Machine-learning estimates, not calculations

compound & case & method & remark & result \\
\hline
4H-SiC & O$_\text{Si}$-Ni$_\text{i}$ associate & ML-HSE & shallow levels aren't counted & charge-state transition level (0/-1) referenced to the VBM 2.55 eV \\
ferroelectric orthorhombic HfO$_2$ & Si$_\text{Hf}$-C$_\text{i}$ associate & ML-predicted HSE & shallow levels aren't counted & charge-state transition level (0/-2) referenced to the VBM 3.91 eV \\